# Values estimated by a neural network for real and hypothetical materials (not first-principles results)

1. monoclinic Ta2CrTe3 [Cc, no. 9]: ML-r²SCAN+rVV10 mean sound speed 2.03 km/s
2. ScRuAuCu [Pmmm]: ML-r2SCAN mean sound speed 2.73 km/s